According to ML-r2SCAN+U, GaCo4Sn4B7Se24 in #2 has a CBM effective mass of 1.74 m₀.

At the ML-DFT (r2SCAN) level, CaBiIn2O6 in #146 shows a CBM effective mass of 1.99 m₀.

According to ML-DFT (r2SCAN), an Ir3Mg gate electrode on amorphous Al2O3 (remark: a learned potential made the glass) has a rigid work of separation of 2.07 J/m2.

According to ML-DFT (r2SCAN), InPdS in P213 has a modulus of rigidity (G) of 26.8 GPa.

At the ML-DFT (r2SCAN) level, the SnS3 (010) surface in #1 (from the bulk band edges) shows an E_vac − E_VBM of 5.54 eV.

According to ML-r2SCAN+rVV10, Co(0001) on Si-ended RuSi(111) (caesium chloride structure) (remark: this method failed a lab check) has a reversible work per unit area to separate the interface into two free surfaces of 3.53 J/m2.

According to ML-DFT (r2SCAN), BaCu in #62 has an estimated band-gap energy of 0.00 eV.

According to ML-hybrid DFT (HSE06), MgBa3O4 in P63mc has an estimated band-gap energy of 3.83 eV.

At the ML-r2SCAN+rVV10 level, the YC3O6 (110) surface in #5 shows an E_surf of 0.58 J/m2.

At the ML-hybrid DFT (HSE06) level, LaNbO4 in P2/c (remark: without LO-TO splitting) shows a top zone-centre optical mode of 807 cm⁻¹.

According to ML-DFT (r2SCAN), Sc5MgCo4 in P4/mmm has a bulk modulus of 78 GPa.

According to ML-DFT (r2SCAN), Mn6Ga4Pt3W4C5 in #123 has an intraband plasma frequency of 2.62 eV.

According to ML-DFT (r2SCAN), Bi11SbF36 in C2 has an enthalpy of formation of -2.58 eV/atom.

At the ML-hybrid DFT (HSE06) level, Pb7Sb2F20 in #44 shows an ion-clamped dielectric constant of 3.09.

At the ML-DFT (r2SCAN) level, a crystalline Ni3Ag gate electrode on amorphous ZrO2, with 7 O/nm² at the interface (remark: a learned potential made the glass) shows a rigid work of separation of 2.36 J/m2.

At the ML-DFT (r2SCAN) level, ZrNiIrZn in #119 shows an intraband plasma frequency of 4.80 eV.